These notes report only estimates from a machine-learned model of what the named methods would give, not calculations or measurements. Some random noise has been added.

The estimated HSE06 hybrid DFT functional places the Eb (positive if bound) for neutral pair from neutral constituents for a pair made of a Cr-for-Ga substitution and Ta at an interstitial site in gallium mononitride (GaN) at about 2.8 eV.
This section concerns TiN (001) in contact with Nb2O5 (111) (B-type pentoxide type) across an interface containing 12.9 atoms of O per square nanometre (remark: not checked against measurements), whose separation energy per unit area (after relaxation, impurity kept on the side that minimizes the energy) in estimated r2SCAN meta-GGA is 0.01 J/m^2.
In the case of a substitutional chlorine dopant adjacent to a substitutional sodium dopant in diamond cubic silicon (Fd-3m), the binding energy (positive if they attract) (between neutral defects) from estimated HSE06 hybrid DFT is 3.8 eV.
For a system consisting of Ta2O5 (111) (B-type pentoxide type) covered first with H impurities at 3.0e14 cm⁻² and then with In (101) (remark: not checked against measurements), the estimated r2SCAN meta-GGA work of separation (relaxed, with the impurity staying on whichever surface gives the lower energy) is 0.2 J/m^2.
The binding energy E_b (positive means attraction) for neutral pair from neutral constituents that estimated HSE06 hybrid DFT assigns to Hf on a lattice site neighboring Mo on a lattice site (HfSi–MoSi) in diamond cubic Si is 2.06 eV.
Here the segregation energy per atom (most stable interface position minus a position inside the semiconductor) for the Ni_i defect at the interface between HfN and Si (110) (remark: an idealized interface) is given by estimated r2SCAN meta-GGA as -1.3 eV.
With the estimated HSE06 hybrid DFT functional, the E_b for neutral defects (positive if bound) for the Sn_Si–Cl_i pair in diamond cubic silicon (No. 227) works out to -0.71 eV.
For an Au–Sc defect pair (Au_Si–Sc_Si) in zinc-blende Si0.5Ge0.5 (alloy with ordered site occupancy), the association energy (positive if bound) for neutral pair from neutral constituents at the estimated HSE06 hybrid DFT level of theory is 0.7 eV.
